Estimated by a model fitted to DFT

Compound & Theory & Remark & W_sep [J/m^2] \\
\hline
hexagonal Ru(10-11)/monoclinic Ta2O5(100) interface & estimated r2SCAN+rVV10 & this method failed a lab check: work of separation & 1.6 \\
CoAl(110)/SrSnO3(001) stack & estimated r2SCAN+rVV10 & this method failed a lab check: a work of adhesion's change between two substrates & 2.4 \\
Pm-3n W(100) on Pm-3m TlCl(110) & estimated r2SCAN+rVV10 & this method failed a lab check: work of separation & 1.3 \\
P-3m1 TiSe2(0001) on P-421m AgYTe2(100) & estimated r2SCAN+rVV10 & this method failed a lab check: work of separation & 0.2 \\